compound & method & remark & conduction band offset (Y0.9Ga0.1O1.5 relative to GaN) [eV] \\
\hline
Y0.9Ga0.1O1.5 on a GaN substrate & ML-r²SCAN with hybrid band edges & a learned potential made the glass; this method failed a lab check & 1.30 \\